Machine-learning estimates, not calculations

Task: estimate the surrogate r2SCAN+rVV10 result for rhombohedral YOF(0001)/fluorite ThO₂(111).
Answer: separation work 1.62 J/m2

Q: What does surrogate r2SCAN+rVV10 give for TiSi₂(111) (Fddd)/orthorhombic YGe₃(021)?
A: The separation work is 1.87 J/m2.

Q: What does surrogate r2SCAN+rVV10 give for fcc Au(100)/SiC(100) (F-43m) (remark: this method failed a lab check: work of separation)?
A: The separation work is 3.5 J/m2.

Task: estimate the surrogate r2SCAN+rVV10 result for CuPd(110) on ScPO4(100) (zircon structure) (remark: this method failed a lab check: a work of adhesion's change between two substrates).
Answer: ideal work of separation (W_sep) 0.77 J/m2

Task: estimate the surrogate r2SCAN+rVV10 result for tetragonal ZnGa₂Se₄(100)/pyrochlore La₂Sn₂O₇(100).
Answer: separation work 0.87 J/m2

Q: What does surrogate r2SCAN+rVV10 give for α-Al(100)/cubic OsSi(110) (remark: this method failed a lab check: work of separation)?
A: The separation work is 3.33 J/m2.

Task: estimate the surrogate r2SCAN+rVV10 result for monoclinic As₂S₃(010)/orthorhombic PbZrO₃(100).
Answer: separation work 0.38 J/m2

Q: What does surrogate r2SCAN+rVV10 give for hexagonal Cr₂AlC(0001)/trigonal AlPO₄(10-10) (remark: this method failed a lab check: work of separation)?
A: The separation work is 0.91 J/m2.

Task: estimate the surrogate r2SCAN+rVV10 result for P-31m Ta2N(11-2-1) on I4/mmm Pa(110).
Answer: separation work 4.23 J/m2

Task: estimate the surrogate r2SCAN+rVV10 result for P-6m2 MoP(0001) on Im-3m Ta(100).
Answer: separation work 5.08 J/m2

Task: estimate the surrogate r2SCAN+rVV10 result for the interface between Be(0001) and LaScO₃(010) (remark: this method failed a lab check: a work of adhesion's change between two substrates).
Answer: ideal work of separation (W_sep) 0.94 J/m2

Q: What does surrogate r2SCAN+rVV10 give for Fm-3m ScAs(100) on Im-3m Ta(100)?
A: The separation work is 2.67 J/m2.

Task: estimate the surrogate r2SCAN+rVV10 result for tetragonal Pt₃Ge(112)/cubic KMgF₃(110) (remark: this method failed a lab check: work of separation).
Answer: separation work 0.54 J/m2

Task: estimate the surrogate r2SCAN+rVV10 result for Cmc21 Bi2GeO5(100) on P63mc ZnO(11-20).
Answer: separation work 2.14 J/m2

Q: What does surrogate r2SCAN+rVV10 give for Zr(0001) on Si-ended V3Si(111) (A15 structure) (remark: this method has passed no lab check, and failed one on pairs that react)?
A: The ideal work of separation (W_sep) is 4 J/m2.

Q: What does surrogate r2SCAN+rVV10 give for orthorhombic MgTe₂O₅(001)/cubic InP(110)?
A: The separation work is 0.44 J/m2.

Task: estimate the surrogate r2SCAN+rVV10 result for tetragonal Nb₃B₂(100)/tetragonal AgInSe₂(101) (remark: this method failed a lab check: work of separation).
Answer: separation work 2.46 J/m2

Task: estimate the surrogate r2SCAN+rVV10 result for monoclinic CoGe(100)/tetragonal HfO₂(001) (remark: this method failed a lab check: work of separation).
Answer: separation work 0.84 J/m2

Q: What does surrogate r2SCAN+rVV10 give for Fm-3m Rh(111) on F-43m AgI(110) (remark: this method failed a lab check: work of separation)?
A: The separation work is 1.1 J/m2.

Task: estimate the surrogate r2SCAN+rVV10 result for hexagonal Ti₂AlC(0001)/orthorhombic YCuS₂(001) (remark: this method failed a lab check: work of separation).
Answer: separation work 2.43 J/m2

Q: What does surrogate r2SCAN+rVV10 give for orthorhombic Y₄C₅(010)/orthorhombic RuSb₂(010) (remark: this method failed a lab check: work of separation)?
A: The separation work is 1.7 J/m2.

Q: What does surrogate r2SCAN+rVV10 give for cubic Ca(111)/cubic K₂PdCl₆(111) (remark: this method failed a lab check: work of separation)?
A: The separation work is 3.46 J/m2.

Task: estimate the surrogate r2SCAN+rVV10 result for F-43m LiAlGe(110) on P21/c As2S3(010).
Answer: separation work 0.8 J/m2

Q: What does surrogate r2SCAN+rVV10 give for the interface between Pd(001) and Sr₂TiO₄(001) (remark: this method failed a lab check: a work of adhesion's change between two substrates)?
A: The ideal work of separation (W_sep) is 1.2 J/m2.

Q: What does surrogate r2SCAN+rVV10 give for fcc Pt(111)/cubic Cs₂TeCl₆(111) (remark: this method failed a lab check: work of separation)?
A: The separation work is 0.52 J/m2.

Task: estimate the surrogate r2SCAN+rVV10 result for tetragonal BiOBr(001)/hexagonal MoS₂(0001).
Answer: separation work 0.26 J/m2

Q: What does surrogate r2SCAN+rVV10 give for L12 Ni₃Si(100)/cubic KBr(100) (remark: this method failed a lab check: work of separation)?
A: The separation work is 0.62 J/m2.

Q: What does surrogate r2SCAN+rVV10 give for tetragonal Hf₃Si₂(110)/orthorhombic LaGaO₃(110) (remark: this method failed a lab check: work of separation)?
A: The separation work is 3.19 J/m2.

Q: What does surrogate r2SCAN+rVV10 give for hexagonal LaCu₂(0001)/hexagonal TaB₂(10-11)?
A: The separation work is 2.82 J/m2.

Task: estimate the surrogate r2SCAN+rVV10 result for L12 Ni₃Si(100)/rhombohedral RbHoO₂(0001) (remark: this method failed a lab check: work of separation).
Answer: separation work 0.48 J/m2

Q: What does surrogate r2SCAN+rVV10 give for I4/mmm Pa(101) on P42/mnm SnO2(101) (remark: this method failed a lab check: work of separation)?
A: The separation work is 6.79 J/m2.

Task: estimate the surrogate r2SCAN+rVV10 result for cubic Ir(110)/cubic GaP(111)A (remark: this method failed a lab check: work of separation).
Answer: separation work 3.34 J/m2